Values estimated by a neural network for real and hypothetical materials:

We ran ML-r2SCAN on Ca3Mg2Sn4 (C2/m) and found that its permittivity at 633 nm (ε1) is 13.9. When AlPd₄Cu (F4̄3m) is calculated with ML-r2SCAN, the permittivity at 633 nm (ε1) is -9.9. When GdIrCu2 (Pmc21) is calculated with ML-r2SCAN, the permittivity at 633 nm (ε1) is 0.6. When Al₅Pd₆Zr (Immm) is calculated with ML-r2SCAN, the permittivity at 633 nm (ε1) is -5.4. We ran ML-r2SCAN on CuPt₄Sb₃ (P4/mmm) and found that its permittivity at 633 nm (ε1) is -8.8. When Y3Sn3Ga8 (Immm) is calculated with ML-r2SCAN, the permittivity at 633 nm (ε1) is -10.9. When IrAlO₄ (Cmmm) is calculated with ML-r2SCAN, the permittivity at 633 nm (ε1) is 5.5. When Rh₁₈Mo₃Mg₇LaSr (C2/m) is calculated with ML-r2SCAN, the permittivity at 633 nm (ε1) is -5.1. We ran ML-r2SCAN on SnZrScN (P3̄m1) and found that its permittivity at 633 nm (ε1) is 1.7. We ran ML-r2SCAN on RhPdB (Fdd2) and found that its permittivity at 633 nm (ε1) is -1.9. We ran ML-r2SCAN on Pt₃Fe₆C (P6₃/mcm) and found that its permittivity at 633 nm (ε1) is -2.1. When Zn₉PdRh₂ (P4/mmm) is calculated with ML-r2SCAN, the permittivity at 633 nm (ε1) is -9.2. When Zr3MgSn12 (P4/mmm) is calculated with ML-r2SCAN, the permittivity at 633 nm (ε1) is -14.9. We ran ML-r2SCAN on ZnCeH₅ (Imm2) and found that its permittivity at 633 nm (ε1) is 5.7. When Ir₅NbTi₆ (Cmmm) is calculated with ML-r2SCAN, the permittivity at 633 nm (ε1) is -0.7. When Cu₂Y (C2/m) is calculated with ML-r2SCAN, the permittivity at 633 nm (ε1) is -9.7.